Machine-learning estimates for known or invented materials.

Formula, Space group, Method, ε2 at 5 eV excluding the intraband (Drude) term
tetragonal ZnIr₅Mn₂Si₂, P4/mbm, ML-r2SCAN, 8.8
LaPd4Au, F-43m, ML-r2SCAN, 7.75
orthorhombic ordered LaSn₁.₅Si₀.₅, Fmmm, ML-r2SCAN, 7.50
rhombohedral Au₂AgPdBa₆, R3, ML-r2SCAN, 3.25
Y4ZnAl3, Imm2, ML-r2SCAN, 7.90
tetragonal HfLaAsF, P4/nmm, ML-r2SCAN, 7.33
monoclinic Cu₂SrSb₂O₄S₂, Cm, ML-r²SCAN+rVV10, 4.48
hexagonal PtIn₃La₃Ba₂, P6₃/mmc, ML-r2SCAN, 5.97